Rough figures, taken from calculations and perturbed at random

compound & symmetry & system & functional & remark & result \\
\hline
α-Al2O3 & R-3c & Mg on Al's site next to N on O's site & approximate HSE06 & - & association energy (positive if bound) for neutral defects 1.52 eV \\
4H-silicon carbide & - & As–F complex (As$_{\mathrm{Si}}$–F$_{\mathrm{C}}$) & approximate HSE06 & - & association energy (positive if bound) for (As$_{\mathrm{Si}}$-F$_{\mathrm{C}}$)$^{2+}$ from As$_{\mathrm{Si}}^{1+}$ + F$_{\mathrm{C}}^{1+}$ 1.1 eV \\
tetragonal tin monoxide & - & In–vacancy complex (In$_{\mathrm{Sn}}$–V$_{\mathrm{O}}$) & approximate HSE06 & - & association energy (positive if bound) for neutral defects 0.63 eV \\
tetragonal strontium titanate & No. 140 & Mg–vacancy complex (Mg$_{\mathrm{Ti}}$–V$_{\mathrm{Sr}}$) & approximate HSE06 & sensitive to the host's soft mode; the perfect host can distort, which the reference lacks; the host may rearrange around Mg_Ti–v_Sr(0); the host may rearrange around Mg_Ti(0); the host may rearrange around v_Sr(0) & association energy (positive if bound) for (Mg$_{\mathrm{Ti}}$-V$_{\mathrm{Sr}}$)$^{0}$ from Mg$_{\mathrm{Ti}}^{0}$ + V$_{\mathrm{Sr}}^{0}$ 0.59 eV \\
wurtzite AlN & P63mc & Ge on Al's site next to Zr on Al's site & approximate HSE06 & - & association energy (positive if bound) for neutral defects 1.17 eV \\
alpha-quartz silica & No. 154 & B–C complex (B$_{\mathrm{Si}}$–C$_{\mathrm{O}}$) & approximate HSE06 & B_Si–C_O(+3) may not be converged; the host may rearrange around B_Si–C_O(+3) & association energy (positive if bound) for p-type limit, E$_F$ = E$_v$ 5.47 eV \\
monoclinic hafnium oxide & - & Lu–Cu complex (Lu$_{\mathrm{Hf}}$–Cu$_{\mathrm{i}}$) & approximate HSE06 & - & association energy (positive if bound) for (Lu$_{\mathrm{Hf}}$-Cu$_{\mathrm{i}}$)$^{2-}$ from Lu$_{\mathrm{Hf}}^{1-}$ + Cu$_{\mathrm{i}}^{1-}$ 0.25 eV \\
wurtzite GaN & P63mc & O on N's site next to a vacancy of Ga & approximate HSE06 & - & association energy (positive if bound) for (O$_{\mathrm{N}}$-V$_{\mathrm{Ga}}$)$^{0}$ from O$_{\mathrm{N}}^{1+}$ + V$_{\mathrm{Ga}}^{1-}$ 1.87 eV \\